Machine-learning estimates, not calculations

[ML-predicted r2SCAN+rVV10] HfRu (110) [Pm-3m] deposited on GaN (100) [F-43m] (remark: this method failed a lab check: work of separation): interface separation energy = 4.9 J/m²
[ML-predicted r2SCAN+rVV10] Nb2AlC (0001) [P63/mmc] deposited on W (111) [Im-3m]: interface separation energy = 5 J/m²
[ML-predicted r2SCAN+rVV10] ScRh3 (111) [Pm-3m] deposited on YGe3 (010) [Cmcm]: interface separation energy = 3.91 J/m²
[ML-predicted r2SCAN+rVV10] BiTi8O7 (010) [Cmmm] deposited on BaF2 (111) [Fm-3m] (remark: this method failed a lab check: work of separation): interface separation energy = 0.87 J/m²
[ML-predicted r2SCAN+rVV10] V-terminated SrVO3 (001)/Rh (001) interface (remark: this method has passed no lab check, and failed one on pairs that react): work of interfacial separation per unit area = 2.16 J/m²
[ML-predicted r2SCAN+rVV10] CoAl (100) [Pm-3m] deposited on MgSe (100) [Fm-3m] (remark: this method failed a lab check: work of separation): interface separation energy = 2.54 J/m²
[ML-predicted r2SCAN+rVV10] MnIr (101) [P4/mmm] deposited on La (110) [Fm-3m]: interface separation energy = 2.94 J/m²
[ML-predicted r2SCAN+rVV10] P-6m2 ZrTe(10-11) on P212121 BaSiO3(001) (remark: this method failed a lab check: work of separation): interface separation energy = 1.21 J/m²